Estimates for ideal, clean interfaces

{"compound": "P42/mnm MoO2(100) on P63/mmc Tl(10-10)", "method": "estimated r2SCAN+rVV10", "W_sep [J m-2]": 0.78}
{"compound": "cubic TiNiSn(110)/tetragonal RuIn3(001)", "method": "estimated r2SCAN+rVV10", "W_sep [J m-2]": 2.28}
{"compound": "Fd-3m SrPd2(110) on Pnma SrNbO3(100)", "method": "estimated r2SCAN+rVV10", "W_sep [J m-2]": 1.99}
{"compound": "P-3m1 MgI2(0001) on P63mc PbI2(0001)", "method": "estimated r2SCAN+rVV10", "W_sep [J m-2]": 0.15}
{"compound": "hcp Os(0001)/hexagonal ZrB2(11-20)", "method": "estimated r2SCAN+rVV10", "W_sep [J m-2]": 4.7}
{"compound": "orthorhombic MgTi2O5(001)/α-AlAsO4(10-12)", "method": "estimated r2SCAN+rVV10", "W_sep [J m-2]": 1.46}
{"compound": "orthorhombic SrSn(010)/fcc Ag(110)", "method": "estimated r2SCAN+rVV10", "W_sep [J m-2]": 1.16}
{"compound": "hexagonal NdGa2(0001)/orthorhombic Co2Si(100)", "method": "estimated r2SCAN+rVV10", "W_sep [J m-2]": 4.01}
{"compound": "hexagonal Mg(10-10)/tetragonal MnIr(101)", "method": "estimated r2SCAN+rVV10", "W_sep [J m-2]": 2.69}
{"compound": "hexagonal Zn(0001)/tetragonal Cu2ZnGeSe4(101)", "method": "estimated r2SCAN+rVV10", "remark": "this method failed a lab check: work of separation", "W_sep [J m-2]": 0.99}
{"compound": "cubic Ir(100)/cubic GaAs(111)B", "method": "estimated r2SCAN+rVV10", "remark": "this method failed a lab check: work of separation", "W_sep [J m-2]": 3.6}
{"compound": "tetragonal Mo3B2(201)/chalcopyrite CuInTe2(110)", "method": "estimated r2SCAN+rVV10", "remark": "this method failed a lab check: work of separation", "W_sep [J m-2]": 2.02}
{"compound": "tetragonal Cr5B3(001)/tetragonal TaAs(001)", "method": "estimated r2SCAN+rVV10", "W_sep [J m-2]": 5.65}
{"compound": "cubic GaP(100)/orthorhombic HfGeTe4(010)", "method": "estimated r2SCAN+rVV10", "W_sep [J m-2]": 0.28}
{"compound": "P-3m1 CaMg2N2(0001) on I4/mmm OsAl2(101)", "method": "estimated r2SCAN+rVV10", "W_sep [J m-2]": 2.04}
{"compound": "β′-TaRu(110)/rhombohedral As(0001)", "method": "estimated r2SCAN+rVV10", "W_sep [J m-2]": 2.29}
{"compound": "Ga(010) deposited on Si-terminated W5Si3-type Mo5Si3(110)", "method": "estimated r2SCAN+rVV10", "remark": "this method has passed no lab check, and failed one on pairs that react", "W_sep [J m-2]": 1.96}
{"compound": "tetragonal PtS(110)/tetragonal CsAgO(100)", "method": "estimated r2SCAN+rVV10", "W_sep [J m-2]": 0.86}
{"compound": "Pm-3m YbIn(111) on I4/mmm NbPd3(001)", "method": "estimated r2SCAN+rVV10", "W_sep [J m-2]": 2.96}
{"compound": "cubic LaPd3(100)/α-Pt2Si(100)", "method": "estimated r2SCAN+rVV10", "W_sep [J m-2]": 3.21}
{"compound": "F-43m ErNiSb(110) on Fd-3m Si(110)", "method": "estimated r2SCAN+rVV10", "W_sep [J m-2]": 2.27}
{"compound": "rhombohedral LaCuO3(11-20)/rhombohedral RbPrSe2(10-14)", "method": "estimated r2SCAN+rVV10", "remark": "this method failed a lab check: work of separation", "W_sep [J m-2]": 1.37}
{"compound": "cubic PbSe(110)/fluorite CaF2(110)", "method": "estimated r2SCAN+rVV10", "W_sep [J m-2]": 0.4}
{"compound": "cubic YbHg(100)/cubic ScPd3(100)", "method": "estimated r2SCAN+rVV10", "W_sep [J m-2]": 3.18}
{"compound": "fcc Ac(110)/orthorhombic YGe3(010)", "method": "estimated r2SCAN+rVV10", "W_sep [J m-2]": 2.77}
{"compound": "Ga(010) deposited on TiO2(001) (brookite type)", "method": "estimated r2SCAN+rVV10", "remark": "this method failed a lab check: a work of adhesion's change between two substrates", "W_sep [J m-2]": 0.75}
{"compound": "tetragonal CuAl2(110)/hexagonal Y5Ge3(0001)", "method": "estimated r2SCAN+rVV10", "W_sep [J m-2]": 2.81}
{"compound": "Im-3m W(111) on P-31c Ti3O(0001)", "method": "estimated r2SCAN+rVV10", "W_sep [J m-2]": 5.18}
{"compound": "Tl(0001) deposited on Ta-terminated ε-Fe2N-type Ta2N(0001)", "method": "estimated r2SCAN+rVV10", "remark": "this method has passed no lab check, and failed one on pairs that react", "W_sep [J m-2]": 2.33}
{"compound": "rhombohedral MoB2(10-11)/chalcopyrite AgGaTe2(101)", "method": "estimated r2SCAN+rVV10", "remark": "this method failed a lab check: work of separation", "W_sep [J m-2]": 2.08}
{"compound": "orthorhombic MoP2(010)/cubic CsHgF3(100)", "method": "estimated r2SCAN+rVV10", "remark": "this method failed a lab check: work of separation", "W_sep [J m-2]": 1.23}
{"compound": "Cmcm HfTe5(010) on P6/mmm YSi2(10-11)", "method": "estimated r2SCAN+rVV10", "W_sep [J m-2]": 0.45}